ML estimates for materials that may not exist

[ML-r2SCAN meta-GGA] tetragonal Ra2Y6In9Si8 in I-4: theoretical density = 5.8 g cm⁻³
[ML-r2SCAN+rVV10] orthorhombic Ca2InSb in Pbcm: theoretical density = 4.4 g cm⁻³
[ML-HSE06 hybrid DFT] monoclinic FeMg2VO6 in C2/c: theoretical density = 3.9 g cm⁻³
[ML-r2SCAN+U] orthorhombic NiMoO3 in Pmna: theoretical density = 6.4 g cm⁻³
[ML-r2SCAN meta-GGA] tetragonal La2AuGa7 in P-4m2: theoretical density = 7.9 g cm⁻³
[ML-HSE06 hybrid DFT] hexagonal K6BaO4 in P6_3mc: theoretical density = 2.9 g cm⁻³
[ML-r2SCAN meta-GGA] monoclinic La3Ti15Ga12CuMo3 in C2/m: theoretical density = 6.4 g cm⁻³
[ML-r2SCAN meta-GGA] tetragonal TcGaSi in I4/mmm: theoretical density = 7.8 g cm⁻³
[ML-r2SCAN meta-GGA] triclinic KRb2Ca6TlSe3S3 in P-1: theoretical density = 3.4 g cm⁻³
[ML-r2SCAN meta-GGA] La3Mn7Ag8Ru7Pt7 in F-43m: theoretical density = 12 g cm⁻³
[ML-r2SCAN meta-GGA] Ca14Hf3Ga2Cu21Ge35 in P-4m2: theoretical density = 6.2 g cm⁻³
[ML-r2SCAN meta-GGA] rhombohedral Zr2CuBi2S2 in R3m: theoretical density = 7.6 g cm⁻³
[ML-rev-vdW-DF2] rhombohedral CuMnSe2 in R3m: theoretical density = 5.5 g cm⁻³
[ML-r2SCAN meta-GGA] hexagonal SrPtIn in P-62m: theoretical density = 9.0 g cm⁻³
[ML-HSE06 hybrid DFT] tetragonal AgZn6Al17Te32 in P-4: theoretical density = 4.8 g cm⁻³
[ML-r2SCAN+U] triclinic Tl7Fe8Ge15O44(AsO4) in P1: theoretical density = 5.5 g cm⁻³
[ML-r2SCAN+rVV10] monoclinic K2Y2TeS6 in C2/m: theoretical density = 3.2 g cm⁻³
[ML-r2SCAN+rVV10] WMo3Se2S6 in P-6m2: theoretical density = 6.2 g cm⁻³
[ML-r2SCAN+U+rVV10] tetragonal Mn6Tl6Br19Cl4 in P4/mmm: theoretical density = 5.2 g cm⁻³
[ML-r2SCAN meta-GGA] La2Cu5Pd2 in R-3m: theoretical density = 8.8 g cm⁻³
[ML-r2SCAN meta-GGA] monoclinic NaPr2OsO6 in P2_1/c: theoretical density = 7.4 g cm⁻³
[ML-r2SCAN meta-GGA] monoclinic Cs9BP2I18 in P2_1/m: theoretical density = 4.0 g cm⁻³
[ML-r2SCAN meta-GGA] orthorhombic Ge6AlPd in Pmc2_1: theoretical density = 5.6 g cm⁻³
[ML-r2SCAN meta-GGA] orthorhombic Cs2SmInO4 in Pmn2_1: theoretical density = 5.7 g cm⁻³